According to ML-r2SCAN with hybrid band edges, a-SiSnO4 deposited on 4H-SiC (remark: a learned potential made the glass; this method failed a lab check) has an electron barrier of -0.50 eV. At the ML-r2SCAN with hybrid band edges level, amorphous Hf0.9Nd0.1O1.95 on monolayer MoTe2 (remark: a learned potential made the glass; this method failed a lab check; 4f levels left out) shows an electron barrier of 1.94 eV. According to ML-r2SCAN with hybrid band edges, amorphous Be0.9Ba0.1O0.86N0.1 on 4H-SiC (remark: a learned potential made the glass; this method failed a lab check) has an electron barrier of 1.47 eV. According to ML-r2SCAN with hybrid band edges, a-Ta2O5 deposited on 4H-SiC (remark: a learned potential made the glass; this method failed a lab check) has an electron barrier of 0.35 eV.